ML-r2SCAN gives AlAu₅Hf₇InV₄ (space group P4/mmm, tetragonal) a sound velocity vT (shear mode) of 2.1 km/s.

ML-r2SCAN gives ZrB (space group Cmcm) a C11 of 365 GPa.

ML-r2SCAN predicts that HfNi2Zn (space group Fm-3m) has a Young's modulus E of 142 GPa.

ML-r²SCAN shifted to the HSE06 gap predicts that AlSSi₂ (space group P-3m1, trigonal) has a long-wavelength limit of the optical refractive index n∞ of 2.8.

ML-r2SCAN gives ScGaWO6 (space group P1) a predicted volume deformation potential of the minimum direct band gap of -1.2 eV.

ML-r²SCAN+rVV10 predicts that P-3m1 MgI2(01-11) on C2/m Ga2O3(100) has a closest atomic contact across the interface of 2.2 Å.

ML-r²SCAN+rVV10 and r²SCAN gives As₄Ra₃ (space group Fdd2, orthorhombic) a hydrostatic d coefficient magnitude of 1.4 pC/N.

ML-r2SCAN gives Hf₂RhSc₉ (space group P4/mmm, tetragonal) a predicted band-gap energy (incl. SOC) of 0.0 eV.

ML-r2SCAN predicts that Na3CuSi8Pd12 (space group Imma) has a volumetric mass density of 7.3 g/cm3.

ML-r2SCAN gives AuCaSe₂ (space group R-3m, rhombohedral) a C12 of 38 GPa.

ML-r²SCAN+rVV10 and r²SCAN predicts that CoGaS₃ (space group R-3, rhombohedral) has a Fröhlich coupling constant α for holes of 0.5.

ML-r²SCAN+U predicts that Ge₂Li₄MoO₇ (space group Cc, monoclinic) has a ΔE to next VB (same spin) of 0.04 eV.